Compound  Method  Remark  Interfacial work of separation [J m-2]
Ga(010) on NbB(010) (CrB structure)  ML-r2SCAN+rVV10  this method failed a lab check  3.49
Re(0001) on Ti2N(101) (anti-rutile structure)  ML-r2SCAN+rVV10  this method failed a lab check  3.71
Al₂O₃ (01−12) (corundum type) with a Rh (111) overlayer  ML-r2SCAN+rVV10  this method failed a lab check  1.54
CoAl(110) on Co-ended CoSi(111) (FeSi structure)  ML-r2SCAN+rVV10  this method failed a lab check  3.51